These calculated values have been blurred a little, so none is exact.

Result for the Al-for-Si substitution at plane 4, site 4 (4-fold coordinated by Si) in a-Ti0.50Si0.50-on-Si contact sample 9, approximate r2SCAN (Ansatz, on VASP's structure) level, electron injection barrier shift: about 0.54 eV.
Using approximate r2SCAN+rVV10 with HSE06 band edges, we find that the ΔE_c (Zn2SnO4 relative to Ca2Pt3O8) for Imma Zn2SnO4(101) [spinel (111)] deposited on R-3m Ca2Pt3O8(0001) is about -1.1 eV.
Question: For the Si0.5Ge0.5/Si(001) heterojunction with H incorporated interstitially at the interface (0.84×10¹⁴ per cm²) (remark: the alloy is an ordered stand-in), what is the solute segregation energy ΔE_seg referenced to a bulk-like site in Si in approximate DFT (r2SCAN)? Answer: about 0.04 eV.
Within the approximate r2SCAN+rVV10 with HSE06 band edges approximation, the ΔE_v (LiAlSi relative to Ca3WO6) for F-43m LiAlSi(110) deposited on P21/c Ca3WO6(10-1) takes the value 3.7 eV.
The value we adopt for the approximate DFT (r2SCAN) pair binding energy for Zr_Al• + N_i′ -> (Zr_Al-N_i)× (energy cost of separating the pair) of Zr on Al's site next to interstitial N in wurtzite AlN (P63mc) is about 1.88 eV.
For P4/mmm Ba2Nb5O9(001) on P-3m1 CaZn2P2(0001) (remark: this method failed a lab check: a barrier's change between two metals on one substrate), the Schottky barrier Φ_n at the approximate r2SCAN+rVV10 with HSE06 band edges level of theory is 0.09 eV.
The approximate hybrid DFT (HSE06) number for the pair binding energy for neutral defects (energy cost of separating the pair) of the S_C–Ti_Si center in 4H-silicon carbide is about 1.33 eV.
Checked the approximate r2SCAN+rVV10 with HSE06 band edges ΔE_v (TbPO4 relative to ZnAl2S4) for I41/amd TbPO4(100) deposited on Fd-3m ZnAl2S4(111) (remark: 4f levels left out) and got about -2.64 eV.
This section concerns substitutional In on Ge or Si sites at the Si0.5Ge0.5/Si(110) interface (1.19×10¹⁴ per cm²) (remark: the alloy is an ordered stand-in), whose energy on the substitutional site in the first atomic layer of Si relative to the main interface site in approximate DFT (r2SCAN) is about 0.09 eV.
Note on WSeS on PtTeS: ΔE_c (WSeS relative to PtTeS) with approximate r2SCAN+rVV10 with HSE06 band edges is 1.12 eV.
This section concerns the Si_As–Va_B center in cubic boron arsenide, whose (-1/-2) defect level below the bottom of the conduction band in approximate hybrid DFT (HSE06) is 0.7 eV.
Estimated electron injection barrier shift for the P-doped a-Ti0.50(Si,Ge)0.50/Si0.5Ge0.5 interface (sample 17, dopant on Si site 3 of the film, next to 3 Ti, 1 Ge and 2 Si) (approximate r2SCAN (VASP, relaxed)): about 0.1 eV.
Going by approximate DFT (r2SCAN), the 3D migration energy E_m (upper bound) for Ga migration by the vacancy mechanism in La2O3 (P-3m1, hexagonal, on La's site, paired with a vacancy of La, charge -3) should be about 2.15 eV.
With approximate r2SCAN (VASP, relaxed), the E_seg relative to the bulk for the Sn_Si defect at film site 3 of Si/a-Ti0.50Si0.50 interface sample 14 (coordination environment: 7 Ti, 3 Si) is about 0.46 eV.
For the Al_Si–C_i center in 4H-silicon carbide, the approximate DFT (r2SCAN) (+3/+1) defect level above the top of the valence band is -0.31 eV.
